Estimated by a model fitted to DFT

## 4H-SiC [P63mc], C on Si's site next to interstitial Cu
ML-predicted HSE06 results
remark: shallow levels aren't counted
transition level above valence band (+1/0): 1.96 eV

## polar orthorhombic HfO2, Ca_Hf-Sr_Hf complex
ML-HSE06 results
remark: shallow levels aren't counted
-2/-4 charge-state transition energy above the VBM: 1.81 eV

## α-Al2O3, B on Al's site next to Cl on O's site
surrogate HSE06 results
remark: shallow levels aren't counted
transition level above valence band (-1/-3): 7.86 eV

## monoclinic ZrO2 [P21/c], vacant oxygen site next to a V_O vacancy
estimated HSE06 results
remark: shallow levels aren't counted
thermodynamic charge transition level (+3/+2) from the valence band: 3.49 eV

## hexagonal La2O3, complex of Br occupying one O site and one F atom in place of a host O atom at nearest-neighbour separation
ML-HSE06 results
remark: shallow levels aren't counted
ε(+2/0) referenced to the valence band edge: 4.51 eV

## rhombohedral perovskite LaAlO3, C_O-Li_i complex
estimated HSE06 results
remark: shallow levels aren't counted
+7/+5 thermodynamic level (from VBM): 1.69 eV

## zinc-blende GaP, complex of selenium at a phosphorus site and interstitial potassium
estimated HSE06 results
remark: shallow levels aren't counted
ε(+2/0) above the valence band maximum: 2.11 eV

## h-BN, complex of Al replacing a B atom and Na replacing a B atom
ML-estimated HSE06 results
remark: shallow levels aren't counted
transition level for 0/-1 relative to the VBM: 2.28 eV

## zinc-blende GaSb, As on Sb's site next to Mn on Ga's site
surrogate HSE06 results
remark: shallow levels aren't counted
thermodynamic charge transition level (0/-1) from the valence band: 0.17 eV

## fluorite CaF2, O-on-F substitution next to a single Ca vacancy
surrogate HSE06 results
remark: shallow levels aren't counted
-1/-2 ionization level above the VBM: 3.81 eV

## α-quartz GeO2 [P3121], vacancy of O next to interstitial vanadium (V, which isn't a vacancy)
estimated HSE06 hybrid DFT results
remark: shallow levels aren't counted
(+2/+1) defect level above the top of the valence band: 3.01 eV

## bixbyite In2O3, La_In-Ni_i pair
ML-predicted HSE06 results
remark: shallow levels aren't counted
(+2/+1) level measured from the valence band maximum: 2.1 eV

## α-quartz SiO2 [P3221], nearest-neighbor pair of N in place of one O atom and Ca at a Si site
ML-estimated HSE06 results
remark: shallow levels aren't counted
energy of the -1/-2 transition above the valence band top: 4.86 eV

## zinc-blende InP, Sc on In's site next to Ta on In's site
surrogate HSE06 results
remark: shallow levels aren't counted
thermodynamic charge transition level (+2/+1) from the valence band: 0.98 eV

## periclase (MgO), complex of an empty Mg lattice site and Nb substituting for Mg at nearest-neighbour separation
ML-estimated HSE06 results
remark: shallow levels aren't counted
transition level above valence band (+1/0): 3.41 eV

## crystalline InGaZnO4, with Ga and Zn ordered in rows, nearest-neighbour configuration of the S-on-O substitution and Si on the Zn sublattice
ML-estimated HSE06 results
remark: shallow levels aren't counted
position of the +4/+2 level above the VBM: 0.49 eV

## wurtzite GaN, K on Ga's site next to a vacancy of N
ML-estimated HSE06 results
remark: shallow levels aren't counted
(+3/+1) level measured from the valence band maximum: 0.18 eV

## bulk 2H-WSe2, S_Se-Be_i complex
estimated HSE06 results
remark: shallow levels aren't counted
thermodynamic charge transition level (+2/+1) from the valence band: 0.87 eV

## sinoite (Si2N2O), substitutional Ga on the N sublattice next to Ga at a Si site
ML-predicted HSE06 results
remark: shallow levels aren't counted
ε(+3/+2) referenced to the valence band edge: 0.42 eV

## cubic ZnSe, first-neighbour pair formed by Ta at a site normally held by Zn and Mg at a site normally held by Zn
ML-HSE06 results
remark: shallow levels aren't counted
0/-1 thermodynamic level (from VBM): 2.37 eV

## zinc-blende ZnTe, Re occupying one Zn site in the first coordination shell of a single Sc atom replacing Zn
surrogate HSE06 results
remark: shallow levels aren't counted
ε(+2/+1) referenced to the valence band edge: 0.86 eV

## c-BAs, Mo at a site normally held by B adjacent to substitutional Zn on the B site
surrogate HSE06 results
remark: shallow levels aren't counted
position of the 0/-1 level above the VBM: 1.5 eV

## bixbyite Y2O3, Sr in place of one Y atom beside Sc substituting for Y
ML-HSE06 results
remark: shallow levels aren't counted
transition level for 0/-1 relative to the VBM: 0.84 eV

## hafnon, HfSiO4, Y occupying one Si site with one P atom in place of a host O atom as its nearest neighbour
ML-HSE06 results
remark: shallow levels aren't counted
ε(+2/0) referenced to the valence band edge: 2.77 eV